Predictions of a model fitted to DFT (not simulated directly)

formula & space group & case & functional & remark & result \\
\hline
crystalline Mo3TaN4–amorphous ZrO2 interface, interfacial oxygen 2 nm⁻² & - & - & ML-DFT-r2SCAN & a learned potential made the glass & work of separation W_sep without relaxation 3.59 J/m² \\
Lu15UW7SbO48 & P1 & - & ML-r2SCAN+U and HSE06 & - & ε(0) 21.7 \\
Ba2FeZrO5 & P21/m & - & ML-r2SCAN+U and HSE06 & - & ε(0) 26.3 \\
hexagonal Mg3NiZr2 & P6_3/mmc & - & ML-DFT-r2SCAN & - & ΔE_f -0.08 eV atom⁻¹ \\
Al0.25Ga0.75N/Mg0.375Zn0.625O on GaN(10−10) & - & - & ML-HSE06 + SOC & this method failed a lab check & conduction-band offset (second layer minus the first layer) -0.14 eV \\
NaCaHgAlS4 & Pc & (100) surface & ML-DFT-r2SCAN & - & γ_surf 0.35 J/m² \\
bilayer TcTe2 & - & - & ML-r2SCAN+rVV10 & this method failed a lab check & work of separation 0.329 J/m² \\
TiAl3(112) on a SrMg2Bi2(0001) substrate & - & - & ML-r2SCAN+rVV10 with HSE06 band edges & this method failed a lab check & Schottky barrier to the conduction band 0.47 eV \\
Ba6AsN & C2/m & - & ML-r2SCAN+rVV10 & - & bulk modulus B_0 11.9 GPa \\
cubic BiK3O3 & P2_13 & - & ML-DFT-r2SCAN & - & electron effective mass m* 2.66 mₑ \\
LaPd5/Si(110), with Bi segregated at the interface & - & - & ML-r2SCAN with HSE06 band edges & this method failed a lab check & Schottky barrier to the conduction band 0.55 eV \\
triclinic Cu3Nb2O8 & P-1 & - & ML-HSE06, on the structure from r2SCAN+U & - & optical permittivity ε_opt 4.63 \\